Values estimated by a neural network for possibly hypothetical materials (not first-principles results):

When the (201) surface of RuTa2Si2 [P4/mbm] is calculated with ML-r2SCAN, the WF is 4.60 eV.
When cubic IrBiGe [P213] is calculated with ML-G0W0 with spin-orbit coupling, the estimated band gap Eg is 0.31 eV.
When the trigonal SrZn2As2 (10-11)/tetragonal CdZnTe2 (100) [zincblende (110)] heterointerface is calculated with ML-r²SCAN+rVV10 with HSE06 band edges, the valence band discontinuity ΔEv (positive if higher in the film) is 0.75 eV.
We ran ML-r2SCAN on SrZn6Al6 [Immm] and found that its intraband plasma frequency is 6.03 eV.
When the (001) surface of orthorhombic Cs2HgI4 [Pnma] (from the bulk band edges) is calculated with ML-HSE06, the E_vac − E_VBM is 5.94 eV.
When Tl3GeSe3 [P-1] is calculated with ML-r²SCAN+rVV10, the electron effective mass is 0.45 m₀.
When rhombohedral Cu3CrS3 [R-3] is calculated with ML-r²SCAN and r²SCAN+rVV10, the low-frequency dielectric constant is 18.6.
When the (010) surface of CsBa2HP2O8 [Cmce] (from the bulk band edges) is calculated with ML-r2SCAN, the E_vac − E_VBM is 4.92 eV.
When CaYGeB5O12 [P-1] is calculated with ML-r2SCAN, the low-frequency dielectric constant is 9.0.
We ran ML-HSE06 + spin-orbit coupling on the interface of Si1−xGex (x = 0.3125) with AlAs on GaAs(001) (remark: this method failed a lab check) and found that its conduction band discontinuity ΔEc (positive if higher in the second layer) is 0.38 eV.
We ran ML-r²SCAN+rVV10 on the (011) surface of triclinic C28H28Cl2Hg2F4O10 [P-1] (from the bulk band edges) and found that its E_vac − E_VBM is 6.33 eV.
When the (110) surface of SrLa4Cu4FeO13 [P4/m] is calculated with ML-r2SCAN, the surface energy per unit area is 1.17 J/m2.